All results below come from a machine-learned surrogate that estimates what the named method would give; none is a calculation or measurement. Some random noise has been added.

Based on estimated HSE06, the E<sub>bind</sub> (neutral pair from neutral constituents, positive means attraction) for the magnesium-silver pair (Mg<sub>Si</sub>–Ag<sub>i</sub>) in diamond cubic Si is estimated at about 1.8 eV.
For the pair binding energy (neutral defects, positive means attraction) for a substitutional cobalt impurity at the silicon site next to an interstitial cobalt atom in 4H-silicon carbide (P63mc, hexagonal), the estimated HSE06 value is about 2.92 eV.
With exchange and correlation described by estimated HSE06, the complex binding energy for neutral defects (positive = bound) for a complex of a Zn-on-Ge substitution and Pd at an interstitial site in zinc-blende SiGe (F4̄3m, #216, chemically ordered alloy) is about 1.35 eV.
Modelling the Cu(111)/TiSi-ended Mn5Si3-type Ti5Si3(10-11) boundary decorated with a sheet density of 1.1e15 B atoms per cm² (remark: not checked against measurements) with estimated r²SCAN, one finds that the interfacial work of separation is 2.0 J/m^2.
When interstitial Au next to interstitial B in zinc-blende SiGe (F-43m, an ordered alloy) is treated with estimated HSE06, the binding energy E$_b$ for neutral pair from neutral constituents (> 0 is attractive) is 1.63 eV.
The estimated r2SCAN+rVV10 prediction for the film-substrate work of separation (including relaxation, with the impurity remaining on the surface where it is more stable) of the Ni(111)-on-delafossite-type PtCoO2(01-12) interface carrying an amount of C equivalent to 0.54 ML (remark: this method has passed no lab check, and failed one on pairs that react) is 1.46 J/m^2.
The relaxed separation work that estimated r2SCAN+rVV10 assigns to the interface between Ni(001) and rock salt-type MgO(001) containing B at 13.9 atoms per nm² (remark: this method failed a lab check: a work of adhesion's change between two substrates) is 1.5 J/m^2.
The table lists the estimated HSE06 binding energy (positive if they attract) (between neutral defects) for interstitial Mo next to interstitial Pd in diamond cubic Si (Fd-3m) as about 1.3 eV.
With exchange and correlation described by estimated r2SCAN+rVV10, the relaxed work of adhesion for the Ir(111)/ZrO2(111) (baddeleyite type) interface after the addition of 3.0 atoms of Si per square nanometre (remark: this method failed a lab check: a work of adhesion's change between two substrates) is 0.9 J/m^2.
At the estimated HSE06 level, the attachment energy (one extra neutral interstitial joining a neutral cluster, positive if bound) for an extra Ag atom between lattice sites attached to a vacancy whose nearest neighbours include one Ga in diamond cubic Si (Fd-3m) is 4.37 eV.
In the estimated HSE06 description of the Sc interstitial paired with a Pd dopant on a Si site in zinc blende Si<sub>0.5</sub>Ge<sub>0.5</sub> (F-43m, an ordered alloy), the binding energy (positive if they attract) (between neutral defects) is 2.48 eV.
Checked the estimated r²SCAN bulk-to-interface transfer energy (dopant energy at the best interface site minus that in the semiconductor) for the a-Al2Ti2O7/Si(001) interface with the Cl_i defect (remark: an idealized interface; a learned potential made the glass) and got -4.2 eV.
Within estimated HSE06, the complex binding energy (neutral defects, isolated defects minus complex) for the fluorine-barium pair (F(Si)–Ba(Si)) in zinc-blende SiGe (an ordered alloy) comes to 3.1 eV.
Within estimated HSE06, the E_bind for neutral pair from neutral constituents (isolated defects minus complex) for the complex formed by interstitial N and interstitial Cr in cubic zinc telluride comes to 4.2 eV.
Property: binding energy (isolated defects minus complex) for neutral defects; system: Be on Ge's site next to Na on Si's site in zinc-blende SiGe (F-43m, an ordered alloy); estimated HSE06 value: 1.5 eV.
The estimated r²SCAN data give the interface segregation energy (lowest-energy interface site minus semiconductor bulk site) for one Co atom in an interstitial position at the interface between YZn (relaxed from COD 1541248) and Si(110) (remark: an idealized interface) as -2.28 eV.
Entry for Sn(100) on Sc-ended aluminium diboride-type ScB2(0001) with S at an areal density of 5.4 nm^-2 where the two meet (remark: this method has passed no lab check, and failed one on pairs that react): estimated r2SCAN+rVV10 relaxed work of separation (cost per unit area of detaching the film, with the impurity on the more favourable face) = about 0.76 J/m^2.
